Properties predicted by machine learning for real and hypothetical materials

Calculations on a-Ta39Se35La26 with ML-r2SCAN+rVV10 (remark: a learned potential made the glass) yield a volumetric mass density of 9.12 g/cm3. Calculations on Mg3BeTe4 (space group P-43m, no. 215) with ML-r2SCAN and r2SCAN+rVV10 yield an ε(0) of 7.7. With ML-r2SCAN+rVV10, we obtain for the (101) face of uranyl selenate (space group P21/c, no. 14) an ionization potential (IP) of 8.69 eV. Calculations on a-Se50Sb22Te20Ge8 with ML-r2SCAN+D3 (remark: a learned potential made the glass) yield a predicted band gap excluding tail states of 1.27 eV. With ML-HSE06, we obtain for amorphous As27Si9Ge4S60 (remark: a learned potential made the glass) a predicted band gap excluding tail states of 2.92 eV. With ML-r2SCAN+rVV10, we obtain for BL CuCrO2F4 (remark: this method failed a lab check) a work of separation of 0.298 J/m2. With ML-HSE06, we obtain for RbFeF3·2H2O (space group Pcca, no. 54) a predicted VBM–CBM gap of 3.93 eV. Calculations on V2PdO6 (space group C2/m, no. 12) with ML-HSE06 yield a predicted VBM–CBM gap of 2.10 eV. With ML-HSE06, on the structure from r2SCAN+U, we obtain for CdNiAs2O7 (space group C2, no. 5) a high-frequency dielectric constant ε_∞ of 3.39. With ML-HSE06, we obtain for YCu3Mn4O12 (space group Im-3) a predicted VBM–CBM gap of 0.00 eV. Calculations on a film of Si3W on a-SiO2 with ML-r²SCAN (remark: a learned potential made the glass) yield an unrelaxed interfacial separation energy per unit area of 0.50 J/m2. With ML-HSE06+SOC, we obtain for the interface of Al0.0625Ga0.9375As0.8125P0.1875 with GaAs0.625P0.3125Sb0.0625 on GaAs(001) (remark: this method failed a lab check) a valence band offset E_v(Al0.0625Ga0.9375As0.8125P0.1875) − E_v(GaAs0.625P0.3125Sb0.0625) of -0.09 eV.